Estimates, from a fitted model

For each compound: ML-estimated band gap energy [eV]; ML-estimated high-frequency dielectric constant; ML-estimated thermal conductivity k [W/(m K)]; ML-estimated energy of formation [eV atom⁻¹]; ML-estimated bulk modulus [GPa]
RbSmIn2Fe2Te7, 0.63 8.3 0.75 -0.66 23
Ba2S6TeZn, 2.30 5.6 0.78 -1.22 38
Li2AgP, 1.32 10.8 3.4 -0.55 53
MnBr1.9Cl0.1, 4.92 3.74 1.7 -1.26 20
Eu2ZnN2, 1.01 8.9 3.1 -0.97 90
HfC5IO5, 3.82 2.91 3.3 -1.10 24
AlHoAs2, 1.25 10.1 5.2 -1.03 75
Cu2CdGe0.3Sn0.7Se4, 0.99 9.2 2.1 -0.43 60